{"compound": "film of TiRe on AlGaAs2 (110)", "method": "ML-r2SCAN with HSE06 band edges", "remark": "this method failed a lab check", "electron Schottky barrier [eV]": 0.7}
{"compound": "tetragonal Pr3Hf4Si5C6", "space_group": "P4mm", "method": "ML-r2SCAN meta-GGA", "modulus of elasticity in shear [GPa]": 98}
{"compound": "Si0.28125Ge0.71875/Si0.59375Ge0.40625 heterojunction on a (001) Si0.75Ge0.25 substrate", "method": "ML-HSE06 + SOC", "remark": "this method failed a lab check", "Ev(Si0.28125Ge0.71875) - Ev(Si0.59375Ge0.40625) [eV]": 0.3}
{"compound": "orthorhombic Li2ZnCd4O9", "space_group": "Amm2", "method": "ML-r2SCAN+rVV10", "bulk elastic modulus [GPa]": 103}
{"compound": "tetragonal SrCu2S2", "space_group": "I4_1/amd", "system": "(101) surface, from the bulk band edges", "method": "ML-HSE06 hybrid DFT", "ionization energy [eV]": 4.9}
{"compound": "Fm-3m Co2MnSi(110) on Pnma Sr3SiO(010)", "method": "ML-r2SCAN+rVV10 with HSE06 band edges", "remark": "this method failed a lab check", "electron Schottky barrier [eV]": 0.9}
{"compound": "1L SnSe/Pd (110)", "method": "ML-r2SCAN+rVV10", "work of adhesion W_adh for rigid separation [J m⁻²]": 3.1}
{"compound": "cubic CsK2Sb", "space_group": "Fm-3m", "system": "Se-for-Sb substitution", "method": "ML-r2SCAN+rVV10 with HSE06 band edges", "remark": "further charges may be stable", "transition level ε(+/0) measured from the VBM [eV]": 1.7}